ML estimates (not calculations):

amorphous Al$_{0.8}$Sc$_{0.2}$O$_{1.5}$ on a 1L-WS$_{2}$ substrate was studied in ML-r2SCAN with hybrid band edges (remark: a learned potential made the glass; this method failed a lab check), where its conduction band discontinuity (Al$_{0.8}$Sc$_{0.2}$O$_{1.5}$ relative to WS$_{2}$) equals 2.05 eV.
scheelite-type lithium scandium tetrafluoride was studied in ML-r2SCAN0 (remark: without LO-TO splitting), where its highest-frequency Γ mode without LO–TO splitting equals 552 cm⁻¹.